Approximate values from a learned model (not simulated directly)

We ran ML-r²SCAN on O2NiAs2 [P63/mmc] and found that its elastic tensor component C11 is 126 GPa.

When tetragonal La2Fe2Sn2O [I4/mmm, #139] is calculated with ML-r²SCAN, the elastic tensor component C11 is 136 GPa.

When tetragonal PtPd2Cu [I4/mmm, #139] is calculated with ML-r²SCAN, the elastic tensor component C11 is 261 GPa.

When Y5RuAu4 [P4/mmm] is calculated with ML-r²SCAN, the elastic tensor component C11 is 146 GPa.

We ran ML-r²SCAN on tetragonal Mg9Ta3Ga2Cu18 [P4mm, #99] and found that its elastic tensor component C11 is 164 GPa.

When monoclinic Ti2Ni9Ir [C2/m, #12] is calculated with ML-r²SCAN, the elastic tensor component C11 is 347 GPa.

We ran ML-r²SCAN+rVV10 on orthorhombic Li2Se (dilithium selenide) [Imm2, #44] and found that its elastic tensor component C11 is 72 GPa.

When MnSbTe3 [Pnma] is calculated with ML-r²SCAN+rVV10, the elastic tensor component C11 is 45 GPa.

We ran ML-r²SCAN on cubic LaZrAl3Ag2 [Pm-3, #200] and found that its elastic tensor component C11 is 154 GPa.

We ran ML-r²SCAN on tetragonal ordered Hf0.25Zr0.75Zn [P4/mmm, #123] and found that its elastic tensor component C11 is 162 GPa.

We ran ML-r²SCAN on monoclinic Sr2Al2O5 [C2/m, #12] and found that its elastic tensor component C11 is 153 GPa.

When orthorhombic Hf4Zr4Rh4SO [Cmcm, #63] is calculated with ML-r²SCAN, the elastic tensor component C11 is 244 GPa.

We ran ML-r²SCAN on Ba2Ru2Ge2C [C2/m] and found that its elastic tensor component C11 is 118 GPa.

We ran ML-r²SCAN on orthorhombic LiGa [Pbcm, #57] and found that its elastic tensor component C11 is 89 GPa.

We ran ML-r²SCAN on Li3ScGeO5 [Pna21] and found that its elastic tensor component C11 is 173 GPa.

We ran ML-r²SCAN on monoclinic Pd4Cs2Zn [C2/m, #12] and found that its elastic tensor component C11 is 66 GPa.